Estimates, from a fitted model

Columns: ML-estimated Debye temperature [kelvin]; ML-estimated thermal conductivity [W/(m K)]; ML-estimated average atomic volume [Å³]; ML-estimated maximum zone-centre phonon frequency [cm⁻¹]; ML-estimated bulk modulus K [GPa]
AgTiS2 is 270 0.93 18.05 392 76
WTe22 is 150 1.18 33.1 180 23.3
BeTmGeSbP2 is 340 3.81 20.8 522 76
SrMgRb is 130 13.7 50.1 178 10.0
ReNbLa is 190 9.4 22.2 242 105
Ce3Bi4Ir3 is 200 1.51 24.4 196 103
MgSbO3 is 470 4.63 12.09 717 120
Nb2As0.07S0.93C is 470 20.4 13.77 616 208